Machine-learning estimates, not calculations

formula  theory  remark  work of separation [J/m²]
film of rhombohedral CrBr3(0001) on hexagonal K3Sb(0001)  ML-predicted r2SCAN+rVV10  -  0.38
film of orthorhombic Nb2B3(010) on α-Ti2Se(100)  ML-predicted r2SCAN+rVV10  -  3.29
film of rutile RuO2(100) on trirutile MgSb2O6(100)  ML-predicted r2SCAN+rVV10  this method failed a lab check: work of separation  3.26
Fd-3m LaPt2(111) on P-6m2 WC(10-10)  ML-predicted r2SCAN+rVV10  -  3.49
HfO2(−111) (baddeleyite structure)–AgMg(110) interface  ML-predicted r2SCAN+rVV10  this method failed a lab check: a work of adhesion's change between two substrates  0.86
Fm-3m Au(100) on I-42m Cu2ZnGeS4(110)  ML-predicted r2SCAN+rVV10  this method failed a lab check: work of separation  1.02
film of cubic GaAs(110) on rhombohedral BiFeO3(11-20)  ML-predicted r2SCAN+rVV10  -  1.43
film of orthorhombic Ag3Sn(001) on monoclinic TaSb2(20-1)  ML-predicted r2SCAN+rVV10  -  1.25
film of cubic Mo3Si(110) on orthorhombic SrSn(010)  ML-predicted r2SCAN+rVV10  -  1.81
I4/mcm CoSn2(100) on R-3m Bi2Se3(0001)  ML-predicted r2SCAN+rVV10  this method failed a lab check: work of separation  0.41
film of cubic ScPt3(111) on rhombohedral Cs2O(0001)  ML-predicted r2SCAN+rVV10  this method failed a lab check: work of separation  0.71
P4/mbm Mo3B2(201) on R-3m RbErS2(10-14)  ML-predicted r2SCAN+rVV10  this method failed a lab check: work of separation  1.29
film of hexagonal PtSn(10-10) on rock-salt LiF(100)  ML-predicted r2SCAN+rVV10  this method failed a lab check: work of separation  0.31
film of hexagonal HfB2(11-20) on orthorhombic Li2PdO2(011)  ML-predicted r2SCAN+rVV10  this method failed a lab check: work of separation  1.53
Ni(001) on Ga2O3(100) (β-gallia structure)  ML-predicted r2SCAN+rVV10  this method failed a lab check: a work of adhesion's change between two substrates  1.24
film of tetragonal TiAl(001) on 1T-PtTe2(0001)  ML-predicted r2SCAN+rVV10  -  2.41